Predictions of a model fitted to DFT for known or invented materials (not first-principles results):

1. amorphous Te69Sn31: ML-r2SCAN+rVV10 (remark: a learned potential made the glass) gravimetric density 5.98 g/cm3
2. F5H3NP (C2): ML-r2SCAN+rVV10 (remark: without LO-TO splitting) highest optical phonon frequency at Γ 3381 1/cm
3. CN2Zn (I4/mcm): ML-r²SCAN (remark: without LO-TO splitting) highest optical phonon frequency at Γ 2122 1/cm
4. F5LuPb (22-1) (C2/c): ML-r²SCAN ionisation energy 7.74 eV
5. As8Au3InNi3Ta (P-3m1): ML-r²SCAN shear modulus μ 33.7 GPa
6. amorphous SiO2-TiO2 (molar ratio 58:42): an ML model of a learned potential specific mass 2.77 g/cm3
7. CeO16Zr7 (C2/m): ML-r²SCAN high-frequency dielectric constant ε∞ 5.12
8. Ba2Li3N4Ta (10-1) (C2/c), from the bulk band edges: ML-HSE ionisation energy 2.51 eV
9. GaPrSc (Pnma): ML-r²SCAN plasma frequency 1.84 eV
10. FeO9V3 (C2/c): ML-r2SCAN+U ΔEf -2.18 eV atom⁻¹
11. CoCuO2 (P63/mmc): ML-r2SCAN+U (remark: without LO-TO splitting) highest optical phonon frequency at Γ 745 1/cm
12. Cu4Ir3SnSr2 (P-4m2): ML-r²SCAN shear modulus μ 33.6 GPa
13. Ga2Li3Sc (10-12) (P63/mmc): ML-r²SCAN surface energy γ 0.90 J/m^2
14. CaPb2PtO6 (Cmmm), (010) surface: ML-r²SCAN surface energy γ 0.59 J/m^2
15. TbZn (R-3m): ML-r2SCAN+D4 bulk modulus B0 60 GPa
16. AgF6KNa (C2): ML-r²SCAN predicted band-gap energy 0.74 eV
17. InRhTi (Cmcm): ML-r²SCAN bulk modulus B0 141 GPa
18. GaAg3Zn4 (P4/mmm): ML-r²SCAN shear modulus μ 21.7 GPa
19. AsBiCaO6Zn (Pnma): ML-PBE0 predicted band-gap energy 5.28 eV
20. Ga32Hg7Se24Tc (010) (P1): ML-r2SCAN+rVV10 surface energy γ 0.48 J/m^2
21. Pd2TaZr (I41/amd): ML-r2SCAN, quasi-harmonic to first order mean linear thermal expansion coefficient at 300 K from r2SCAN 8.4 ppm/K
22. C<sub>9</sub>H<sub>10</sub>O<sub>4</sub> (P1), Tb substitutional on C, growth conditions most conducive to defect formation: ML-r2SCAN with HSE06 band edges (remark: further charges may be stable) formation energy for EF in the middle of the band gap 4.67 eV
23. BiIrS (P21/c), V_S center: ML-HSE (remark: further charges may be stable) E(0/−) - E_VBM 0.88 eV
24. Al4Au3Na (100) (Pc): ML-r²SCAN vacuum work function 3.54 eV
25. NaSbO3–SrHfxTi1−xO3 (x = 0.25) heterointerface on SrTiO3(001): an ML model of a dielectric-dependent hybrid with spin–orbit coupling (remark: this method failed a lab check) conduction-band edge of the second layer above that of the first layer 1.36 eV
26. IrO2/ZnO(0001) Schottky junction: ML-r2SCAN with HSE06 band edges (remark: this method failed a lab check) Schottky barrier Φn 1.21 eV
27. Cs14K4MgZr7Bi16 (P21/c): ML-r2SCAN+rVV10 shear modulus μ 6.6 GPa
28. YSc3C2Se2 (P3m1): ML-r²SCAN ΔEf -1.37 eV atom⁻¹
29. Mg4MoSO10 (P-1), (103) surface: ML-r2SCAN+U ionisation energy 6.77 eV
30. BiISe (P3m1): ML-r²SCAN ion-clamped dielectric constant (r²SCAN) 9.3
31. AgPd6V (P4/mmm), v_Ag (q = 0) center, Ag-rich limit: ML-r²SCAN E_f 1.25 eV
32. K5MnRuNbO5F6 (P-421m): ML-PBEsol+U static k value 26.4